## HfIr3(100) on top of Ag2BaGeS4(100)
ML-r²SCAN+rVV10 with HSE06 band edges results
remark: this method failed a lab check
n-type Schottky barrier: 1.2 eV

## CaMn2As2 (space group I4/mmm), (101) facet, from the bulk band edges
ML-r2SCAN meta-GGA results
VBM depth below vacuum: 4.6 eV

## Ti4NbIn3 (space group I4/mmm)
ML-r2SCAN meta-GGA results
plasma frequency ω_p: 1.8 eV

## TiO2 (space group P4_2/mnm), substitutional niobium on the titanium site
ML-HSE06 hybrid DFT results
remark: further charges may be stable
(+/0) thermodynamic transition level above the valence band edge: 3.1 eV

## LuGaF6 (space group R-3), (01-12) facet
an ML model of the study of adsorption in HSE06 (starting from r²SCAN's structures) results
HSE06 adsorption energy of CO: -0.4 eV

## CaZrNi (space group P4/nmm)
ML-r2SCAN meta-GGA results
G-modulus: 24 GPa

## Cs2HgO2(001) on an AlO2H(100) substrate
ML-r²SCAN+rVV10 with HSE06 band edges results
valence-band offset (Cs2HgO2 minus AlO2H): 4.1 eV

## MgMn2MoS3O3 (space group P-1), (010) facet
ML-r²SCAN+U results
VBM depth below vacuum: 5.4 eV